hexagonal VP (10-10) on an orthorhombic YSi (001) substrate was studied in ML-r2SCAN+rVV10, where its ΔΦ (film relative to the substrate) equals 1.66 eV.

rhombohedral Ni3Se2 (10-11) on a hexagonal MoC (11-20) substrate was studied in ML-r2SCAN+rVV10, where its ΔΦ (film relative to the substrate) equals 0.27 eV.

tetragonal TiAl3 (101) on a tetragonal Mo5Si3 (101) substrate, lattice match 2 was studied in ML-r2SCAN+rVV10, where its ΔΦ (film relative to the substrate) equals -0.09 eV.

Within ML-r2SCAN+rVV10, hexagonal BaAg5 (11-21) on a tetragonal CrO2 (100) substrate is found to have a ΔΦ (film relative to the substrate) of -3.24 eV.

Within ML-r2SCAN+rVV10, TiSi2 (111) [Fddd] on an orthorhombic BiTi8O7 (010) substrate is found to have a ΔΦ (film relative to the substrate) of 1.48 eV.

Within ML-r2SCAN+rVV10, cubic ScSe (100) on a hexagonal Ru (10-10) substrate, lattice match 2 is found to have a ΔΦ (film relative to the substrate) of -1.83 eV.

Within ML-r2SCAN+rVV10, monoclinic Pd5B2 (11-1) on a cubic HfW2 (111) substrate is found to have a ΔΦ (film relative to the substrate) of -0.08 eV.

Within ML-r2SCAN+rVV10, cubic LaMg (111) on a rhombohedral Pd20Te7 (11-20) substrate is found to have a ΔΦ (film relative to the substrate) of -2.27 eV.

monoclinic Ni3Sn4 (100) on an α2-Ti3Al (0001) substrate was studied in ML-r2SCAN+rVV10, where its ΔΦ (film relative to the substrate) equals -0.02 eV.

Within ML-r2SCAN+rVV10, Pm-3m VIr3(100) on Fm-3m CoSi2(110) is found to have a ΔΦ (film relative to the substrate) of 0.19 eV.

I41md NbAs(001) on P6/mmm TaB2(10-11) was studied in ML-r2SCAN+rVV10, where its ΔΦ (film relative to the substrate) equals -0.37 eV.

Within ML-r2SCAN+rVV10, P63/mcm Ti5Si3(0001) on Fm-3m CoSi2(111) is found to have a ΔΦ (film relative to the substrate) of -2.15 eV.

Within ML-r2SCAN+rVV10, orthorhombic Cu2SnTe3 (010) on an orthorhombic CuTe (001) substrate is found to have a ΔΦ (film relative to the substrate) of -0.08 eV.

Within ML-r2SCAN+rVV10, monoclinic Ta2Se3 (10-1) on a fcc Cu (111) substrate, lattice match 2 is found to have a ΔΦ (film relative to the substrate) of -0.38 eV.

tetragonal Fe2B (001) on a cubic ZrN (100) substrate was studied in ML-r2SCAN+rVV10, where its ΔΦ (film relative to the substrate) equals 3.23 eV.

hexagonal Nb3Se4 (10-10) on a hcp Tl (10-10) substrate was studied in ML-r2SCAN+rVV10, where its ΔΦ (film relative to the substrate) equals 0.10 eV.